Predictions of a model fitted to DFT for real and hypothetical materials (not first-principles results)

RaCa$_{2}$Pt$_{7}$Rh$_{2}$ in Cmcm by ML-r2SCAN → E$_{form}$ -0.65 eV per atom
K$_{2}$CuS$_{2}$ in Immm by ML-HSE06 → E$_{form}$ -0.88 eV per atom